Output of a DFT surrogate for materials that may not exist:

Hg3MnFe4Al4Se16 [P1] / ML-r2SCAN / bulk modulus 33 GPa
Y₂Zr₇N₇ [P4₁32] / ML-PBEsol / bulk modulus 199 GPa
amorphous Sn41In26Hf18Al15 oxide / ML-r2SCAN+rVV10 (remark: a learned potential made the glass) / density 6.8 g/cm³
zinc blende barium sulfide(110) surface, from the bulk band edges / ML-HSE06 / ionization potential 5.1 eV
amorphous 75ZrO₂·18GeO₂·7CaO / ML-r2SCAN with HSE06's shift (remark: a learned potential made the glass; this method failed a lab check) / estimated Tauc gap 5.2 eV
amorphous Si55Zr20Fe13Ca12 oxynitride with 46% N / ML-r2SCAN (remark: a learned potential made the glass) / static dielectric constant 12
C₁₆H₂₂P₂ [P1̄] / ML-r2SCAN+rVV10 / hole mass 6 m_e
crystalline MoW on amorphous SiO2 / ML-r2SCAN (remark: a learned potential made the glass; this method failed a lab check) / effective work function 4.2 eV
monolayer SnSe on IrO2(110) / ML-r2SCAN+rVV10 / unrelaxed work of separation 2.5 J/m²
KNbₓSb₁₋ₓO₃ (x = 0.5)/LaₓY₁₋ₓInO₃ (x = 0.5) on a (001) KNbO₃ substrate / an ML model of a dielectric-dependent hybrid + spin-orbit coupling (remark: this method failed a lab check) / electron barrier from the first layer into the second 0.8 eV
Ba6Sr9Sc10P20 [P21] / ML-r2SCAN and r2SCAN+rVV10 / electronic permittivity 7.9
Sr2Sn [Pnma], Ni on Sr's site / ML-r2SCAN with HSE06 band edges (remark: further charges may be stable) / transition level above valence band (+1/0) 0.0 eV